Estimates, from a fitted model

Subject: MgLi2SrP2O8 ML-estimated thermal conductivity
Hi, the value is 6.5 W/(m K). Subject: Mg2As (magnesium arsenide) ML-estimated thermal conductivity
Hi, the value is 5.8 W/(m K). Subject: ZrPd0.1Br2.77 (zirconium palladium bromide) ML-estimated thermal conductivity
Hi, the value is 0.23 W/(m K). Subject: Tm5Ni2Ge4 (thulium nickel germanide) ML-estimated thermal conductivity
Hi, the value is 5.5 W/(m K). Subject: Ho3Tl4Hg6B3Se17 ML-estimated thermal conductivity
Hi, the value is 0.41 W/(m K). Subject: MgAsSn [P4/nmm, no. 129] ML-estimated thermal conductivity
Hi, the value is 14 W/(m K). Subject: Rb3SbO3 ML-estimated thermal conductivity
Hi, the value is 1.0 W/(m K).